A machine-learned model estimated all of the following values to approximate the stated functional; they are not calculations or measurements. Some random noise has been added.

Applied to a complex of one Ca atom in place of a host Ge atom and one Nb atom in an interstitial position at nearest-neighbour separation in SiGe, estimated HSE06 gives the pair binding strength (energy by which the neutral pair lies below its separate neutral constituents) as 1.9 eV.
Property: neutral-interstitial binding energy; system: the B_i defect held at a vacant site bordered by one Bi in substitutional positions in Si; estimated HSE06 value: 6.47 eV.
In the estimated r2SCAN+rVV10 description of the interface between Cu(111) and ZrO2(101) (tetragonal zirconia structure) containing Zr at a dose of 8.8e14 cm^-2 (remark: this method failed a lab check: a work of adhesion's change between two substrates), the relaxed work of separation (cost per unit area of detaching the film, with the impurity on the more favourable face) is 2.7 J/m².
We consider a layer of Mo(110) on a substrate of Na2O(111) (antifluorite structure) with a sheet density of 3.8e14 Mg atoms per cm² sandwiched between them (remark: this method failed a lab check: a work of adhesion's change between two substrates), for which the estimated r2SCAN+rVV10 relaxed work of separation (impurity left on the energetically preferred surface) is 1.6 J/m².
The neutral-pair binding energy (positive when the pair is more stable than its separate neutral parts) obtained with estimated HSE06 for the Fe-on-Cu substitution paired with the Ru_i defect at nearest-neighbour distance in cuprite Cu2O is 2.4 eV.
In this work, the pair binding energy for one Mn atom in an interstitial position and one Sc atom in place of a host Si atom on neighbouring sites in 3C-SiC (remark: all defects neutral) at the estimated HSE06 level is about 2.2 eV.
